formula & method & remark & Young modulus [GPa] \\
\hline
amorphous SiTaBaBON (25.7 at.% Si, 6.8 at.% Ta, 5.6 at.% Ba, 2 at.% B, 25.8 at.% O and 34.1 at.% N) & ML-r2SCAN+rVV10 & a learned potential made the glass & 113 \\